Properties predicted by machine learning for known or invented materials.

ML-r2SCAN run on ScW2Re2N4 (#89) finished: E_form = -0.7 eV atom⁻¹
ML-r2SCAN+rVV10 run on Y3Ag3HfSe8 (#166) finished: E_form = -1.4 eV atom⁻¹